ML-r²SCAN+rVV10 with HSE06 band edges predicts that MgAl$_{2}$O$_{4}$ (111) (Fd$\bar{3}$m) deposited on Al$_{4}$C$_{3}$ (0001) (R$\bar{3}$m) has a valence offset (film less substrate) of -2.62 eV.
ML-r²SCAN+rVV10 with HSE06 band edges predicts that YCrO$_{3}$ (110) (Pnma) deposited on InSe (0001) (P6$_{3}$/mmc) has a valence offset (film less substrate) of -0.61 eV.
ML-r²SCAN+rVV10 with HSE06 band edges predicts that AlSb (111)B (F$\bar{4}$3m) deposited on SrCo$_{2}$Sb$_{2}$ (10$\bar{1}$1) (P$\bar{3}$m1) has a valence offset (film less substrate) of 0.07 eV.
ML-r²SCAN+rVV10 with HSE06 band edges gives La$_{2}$O$_{3}$ (01$\bar{1}$1) (P$\bar{3}$m1) deposited on BN (110) (F$\bar{4}$3m) a valence offset (film less substrate) of -0.23 eV.
ML-r²SCAN+rVV10 with HSE06 band edges gives PrSF (001) (P4/nmm) deposited on Ta$_{3}$N$_{5}$ (110) (Cmcm) (remark: 4f levels left out) a valence offset (film less substrate) of -0.62 eV.
ML-r²SCAN+rVV10 with HSE06 band edges predicts that LiCl (100) (Fm$\bar{3}$m) deposited on Sc$_{2}$Si$_{2}$O$_{7}$ (010) (C2/m), coincidence cell 2 has a valence offset (film less substrate) of 0.09 eV.
ML-r²SCAN+rVV10 with HSE06 band edges predicts that F-43m AlAs(110) on I-4 Cu2ZnSnSe4(100) has a valence offset (film less substrate) of -0.37 eV.
ML-r²SCAN+rVV10 with HSE06 band edges gives P63/mmc GaS(0001) on Pmc21 AlGaN2(100) [wurtzite (11-20)] a valence offset (film less substrate) of 0.45 eV.
ML-r²SCAN+rVV10 with HSE06 band edges predicts that Sr$_{3}$SiO (001) (Pnma) deposited on AgCl (100) (Fm$\bar{3}$m) has a valence offset (film less substrate) of 2.25 eV.
ML-r²SCAN+rVV10 with HSE06 band edges predicts that SiSe$_{2}$ (010) (Ibam) deposited on Rb$_{2}$Se (110) (Fm$\bar{3}$m) has a valence offset (film less substrate) of -1.64 eV.
ML-r²SCAN+rVV10 with HSE06 band edges predicts that Ba$_{2}$BiSbO$_{6}$ (10$\bar{1}$1) (R$\bar{3}$) deposited on SnO (001) (P4/nmm) has a valence offset (film less substrate) of -0.26 eV.
ML-r²SCAN+rVV10 with HSE06 band edges predicts that GaP (110) (F$\bar{4}$3m) deposited on MgF$_{2}$ (110) (P4$_{2}$/mnm) has a valence offset (film less substrate) of 5.95 eV.